These calculated values have been blurred a little, so none is exact.

For the conduction band lineup (film measured from the substrate) of the orthorhombic Gd3NbO7 (100)/rhombohedral CaCN2 (01-12) heterointerface (remark: 4f levels left out), approximate r²SCAN+rVV10 with HSE06 band edges yields about -1.8 eV.
For reference, the approximate r²SCAN with HSE06 band edges n-type SBH for InGaP2 (110) covered by α-FeSi2 (remark: this method failed a lab check: a barrier's change between two contacts on one III–V crystal; this method failed a lab check: a barrier's change between two nitrides or other such compounds on Si or Ge) is 0.8 eV.
For BiTeCl on PtO2, approximate r²SCAN+rVV10 with HSE06 band edges gives the conduction band lineup (top layer measured from the bottom layer) as -0.8 eV.
[approximate r²SCAN with HSE06 band edges] The n-type SBH for Si (001) covered by Ta5Si3, with As segregation (remark: this method failed its lab check) is about 0.43 eV.
Question: For a pair made of a substitutional arsenic impurity at the silicon site and a substitutional fluorine impurity at the oxygen site in α-quartz SiO2, what is the binding energy for As_Si^{•} + F_O^{•} ⇌ (As_Si-F_O)^{••} (energy released on pairing) in approximate r²SCAN? Answer: about -1.47 eV.
In the approximate r²SCAN description of the Si0.5Ge0.5/Si(111) heterojunction with F incorporated interstitially at the interface (impurity sheet density 1.95×10¹⁴ cm⁻²) (remark: the alloy is an ordered stand-in), the interfacial segregation energy (Si bulk reference) is about -0.10 eV.
The approximate HSE functional places the metastable (2+/+) double donor level below the conduction band for a native oxygen interstitial in A-La2O3 (remark: the host may rearrange around O_i(+2)) at 4.3 eV.
The approximate r²SCAN unrelaxed W_sep for the crystalline Mo3TiC4/a-Al2O3 interface, with 4.5 interfacial O atoms per nm² (remark: a learned potential made the glass) is about 2.03 J m⁻².
The approximate r²SCAN+rVV10 with HSE06 band edges prediction for the valence band lineup (film measured from the substrate) of Fm-3m K2PdCl6(100) on Fdd2 TiP2S6(110) is -0.7 eV.
Going by approximate r²SCAN+rVV10, the work of separation per unit area for cubic GaAs (100) covered by tetragonal SrO2 (001) should be 1.4 J m⁻².
The approximate HSE data give the binding energy for neutral defects (energy released on pairing) for a pair made of a substitutional carbon impurity at the oxygen site and a substitutional silicon impurity at the indium site in bixbyite In2O3 (remark: C_O–Si_In(+3) has rearranged away from the named sites) as about 1.7 eV.
For the (2-/4-) transition level below the conduction band of a tin divacancy in tetragonal SnO (remark: the host may rearrange around v_Sn–v_Sn(-2); v_Sn–v_Sn(-4) may not be converged), approximate HSE yields 0.55 eV.
With the approximate HSE functional, the metastable (+/0) donor level above the valence band for a substitutional phosphorus impurity at the silicon site in α-quartz SiO2 works out to 6.04 eV.
With the approximate r²SCAN+rVV10 functional, the unrelaxed work of adhesion for the Tl (10-10)/1L-h-BN junction works out to 0.4 J m⁻².
Note on a sulfur divacancy in zinc-blende ZnS (F-43m): (2+/0) transition level above the valence band with approximate r²SCAN is 1.66 eV.
The approximate HSE functional places the interfacial segregation energy (Ge bulk reference) for the Si0.5Ge0.5/Ge(001) heterojunction with an interfacial Ge or Si atom replaced by Sn (impurity sheet density 1.55×10¹⁴ cm⁻²) (remark: the alloy is an ordered stand-in) at -0.03 eV.
With the approximate r²SCAN with HSE06 band edges functional, the n-type SBH for PdCu3 on CdSe(000-1) (remark: this method failed its lab check) works out to about -0.3 eV.
The value we adopt for the approximate HSE energy at the As site in the second atomic layer of Al0.5Ga0.5As relative to the main interface site of Se incorporated on the As sublattice at the Al0.5Ga0.5As-on-GaAs(001) interface (impurity sheet density 1.56×10¹⁴ cm⁻²) is about -0.03 eV.
